Rough figures, taken from calculations and perturbed at random.

Approximate r2SCAN+rVV10 work of interfacial separation per unit area for the interface between Ag (001) and C54-structured TiSi2 (111): about 1.84 J/m².
System: hexagonal CdSe (11-20) on a trigonal Tm2O2S (01-11) substrate; functional: approximate r2SCAN+rVV10; interface separation energy: about 0.9 J/m².
Here the interface separation energy for cubic ScNiSb (110) on a β-SiB3 (010) substrate is given by approximate r2SCAN+rVV10 as about 2.1 J/m².
In approximate r2SCAN+rVV10, the interface separation energy associated with P6422 TaSi2(10-11) on I4/m Ti4O5(100) is 2.38 J/m².
The approximate r2SCAN+rVV10 data give the interface separation energy for P42/mnm CoF2(100) on P63/m Si3N4(10-10) as 2.1 J/m².
For marcasite-type CuSe2 (010) on a monoclinic HgCdO2 (010) substrate (remark: this method failed a lab check: work of separation), the interface separation energy at the approximate r2SCAN+rVV10 level of theory is about 0.79 J/m².
If approximate r2SCAN+rVV10 is used for cubic BaNbO3 (100) on a tetragonal Si3Ge (210) [diamond structure (310)] substrate (remark: this method failed a lab check: work of separation), the resulting interface separation energy is 1.51 J/m².
